Surrogate-model predictions

ML-predicted r²SCAN+rVV10 predicts that scandium diboride (0001) grown on tantalum digermanide (0001) has an interface separation energy of 4.1 J m⁻².
ML-predicted r²SCAN+rVV10 gives cobalt monosilicide (111) grown on palladium silicide (10-10) an interface separation energy of 3.7 J m⁻².
ML-predicted r²SCAN+rVV10 predicts that platinum(100) grown on Ti3AlN(100) has an interface separation energy of 5.5 J m⁻².
ML-predicted r²SCAN+rVV10 predicts that magnesium cyanamide (01-12) grown on t-ZrO2(001) has an interface separation energy of 1 J m⁻².
ML-predicted r²SCAN+rVV10 predicts that zinc(0001) grown on lead selenide (110) (remark: this method failed a lab check: work of separation) has an interface separation energy of 0.7 J m⁻².
ML-predicted r²SCAN+rVV10 gives iridium(111) grown on pentavanadium trisilicide (101) an interface separation energy of 5.5 J m⁻².
ML-predicted r²SCAN+rVV10 gives Nb3Al2C(100) grown on niobium phosphide (001) an interface separation energy of 4.1 J m⁻².
ML-predicted r²SCAN+rVV10 predicts that V3Sb(111) grown on Pt6Si5(001) has an interface separation energy of 4.2 J m⁻².
ML-predicted r²SCAN+rVV10 gives Ta2GaC(0001) grown on silicon(110) (remark: this method failed a lab check: work of separation) an interface separation energy of 4.2 J m⁻².
ML-predicted r²SCAN+rVV10 gives trinickel phosphide (110) grown on copper(100) an interface separation energy of 2.8 J m⁻².
ML-predicted r²SCAN+rVV10 predicts that SmRh(111) grown on tungsten disulfide (0001) (remark: this method failed a lab check: work of separation) has an interface separation energy of 1.3 J m⁻².
ML-predicted r²SCAN+rVV10 predicts that bismuth dioxide (100) grown on Zn2PN3(100) has an interface separation energy of 1.4 J m⁻².